Machine-learning estimates, not calculations

At the ML-predicted r²SCAN+rVV10 level, P42/mnm SnO2(101) on Pnma LaFeO3(110) shows a W_sep of 2.1 J/m^2.